# Output of a DFT surrogate for materials that may not exist (not calculations)

At the ML-r2SCAN+rVV10 level, Ra₃SrS₄ (space group Cmmm) shows a predicted band gap E_g of 2.58 eV.
At the ML-r2SCAN level, CdAlGeN₃ (space group P6₁) shows a predicted band gap E_g of 2.03 eV.